Estimates for ideal, clean interfaces

surrogate r²SCAN+rVV10 predicts that Li(100) grown on HfC(100) has a W_sep of 1.5 J m⁻².
surrogate r²SCAN+rVV10 predicts that PdGe(011) grown on Mo2C(101) has a W_sep of 3.7 J m⁻².